Estimates, from a fitted model

Columns: ML-estimated Debye temperature [kelvin]; ML-estimated volume modulus [GPa]; ML-estimated formation energy [eV/atom]
Na0.88Ir3O1.27B2.73 308, 201, -0.76
HfLa3As5 (P63/mcm) 261, 82, -1.43
Ni₀.₉₉₈Fe₀.₀₀₂O₂ 468, 75, -0.78
ZrPt0.01Pd1.99Al 187, 145, -0.84
Pd₂AgNi 282, 158, -0.04
Ta₀.₉₄Hf₀.₀₆ 259, 198, -0.03
Ti₀.₉Al₁.₁ (P4/mmm) 549, 107, -0.40
Nb0.15Ti0.42V0.42Cr2.01 (Fd-3m) 500, 204, -0.05